Values estimated by a neural network for possibly hypothetical materials (not simulated directly)

Crystal  Symmetry  Case  Functional  Remark  Result
Rb2S2  P-62m  -  ML-r²SCAN and r²SCAN+rVV10  -  high-frequency dielectric constant ε_∞ 2.9
AlMoO3 (10-14)  R3m, rhombohedral  from the bulk band edges  ML-r²SCAN+U  -  ionization potential 5.6 eV
ScRhAl  Pnma  (210) surface  ML-r2SCAN  -  E_surf 1.5 J m⁻²
GaHfTaO6  P-31c, trigonal  -  ML-r2SCAN  -  electron effective mass 1.0 mₑ
CsReO3  Pm-3m, cubic  -  ML-r²SCAN+U  -  predicted energy gap 0.0 eV
Mg4BiSbN  Cmcm, orthorhombic  -  ML-r2SCAN  -  direction-averaged coefficient of linear thermal expansion (CLTE) at 300 K 15 10⁻⁶/K
SrCa2AlO4F  I4/mcm, tetragonal  calculated at 300 K  ML-r2SCAN  -  monoisotopic lattice thermal conductivity 4 W/m-K
UCu3GePb2Se3S5  P-1, triclinic  point defect V_U  ML-r²SCAN with HSE06 band edges  further charges may be stable  acceptor ionization energy (0/−1) 0.4 eV
Zr9Re4B  P63/mmc, hexagonal  -  ML-r2SCAN  -  shear elastic modulus 56 GPa
Pt3B (112)  P2221, orthorhombic  -  ML-r2SCAN  -  electron work function 5.5 eV
Ni2FeO2N  Cmc21, orthorhombic  point defect Mg_Fe  ML-HSE06  further charges may be stable  transition level ε(+1/0) measured from the VBM 0.3 eV
Fm-3m TiN(100) on I-42d AgGaSe2(110)  -  -  ML-r²SCAN+rVV10 with HSE06 band edges  this method failed a lab check  n-type barrier height 0.4 eV